Estimates for ideal, clean interfaces

Pnma PtSi(101) on P-421m BaS3(100) | ML-predicted r2SCAN+rVV10 (remark: this method failed a lab check: work of separation) | separation work: 1 J/m2
Y-ended YB₂ (0001) (aluminium diboride type)/Ta (110) interface | ML-predicted r2SCAN+rVV10 (remark: this method has passed no lab check, and failed one on pairs that react) | ideal work of separation (W_sep): 2.9 J/m2
cubic KCl (100) on an orthorhombic Ca₂Sn (100) substrate | ML-predicted r2SCAN+rVV10 | separation work: 0.4 J/m2
P6422 TaSi2(0001) on Fm-3m NaCl(100) | ML-predicted r2SCAN+rVV10 (remark: this method failed a lab check: work of separation) | separation work: 0.7 J/m2
Cmcm TiSi2(021) on I41/amd Sn(101) | ML-predicted r2SCAN+rVV10 | separation work: 1.5 J/m2
cubic CaO (100) on a cubic KZnF₃ (110) substrate | ML-predicted r2SCAN+rVV10 | separation work: 0.8 J/m2
orthorhombic Rh₂S₃ (100) on a cubic Mg₃NF₃ (100) substrate | ML-predicted r2SCAN+rVV10 | separation work: 1 J/m2
In₂O₃ (11−20) (corundum structure)/Zr (0001) interface | ML-predicted r2SCAN+rVV10 (remark: this method failed a lab check: a work of adhesion's change between two substrates) | ideal work of separation (W_sep): 5.1 J/m2
P4/mmm PdHg(110) on I4/mcm Zr2Ni(211) | ML-predicted r2SCAN+rVV10 | separation work: 3 J/m2
Pm-3m MgAu(110) on P42/mnm ZnSb2O6(100) | ML-predicted r2SCAN+rVV10 (remark: this method failed a lab check: work of separation) | separation work: 2.2 J/m2
Fm-3m Co2MnAl(111) on Pm-3m MgAg(100) | ML-predicted r2SCAN+rVV10 | separation work: 3.1 J/m2
rhombohedral Bi (0001) on an orthorhombic PbBr₂ (001) substrate | ML-predicted r2SCAN+rVV10 (remark: this method failed a lab check: work of separation) | separation work: 0.3 J/m2